Surrogate-model predictions

Within estimated r2SCAN+rVV10, TaB2(10-11) on top of rhombohedral MoS2(0001) (remark: this method failed a lab check: work of separation) is found to have a work of separation (WoS) of 0.5 J/m².